* amorphous Ga52La26Al22 oxynitride with 39% N: ML-r²SCAN (remark: a learned potential made the glass) formation energy per atom -2.10 eV atom⁻¹
* K3NaZn2Sn2 in Pm, temperature: 300: ML-r²SCAN average LTC at room temperature excluding isotope scattering, from r2SCAN Boltzmann transport calculations 0.77 W/m-K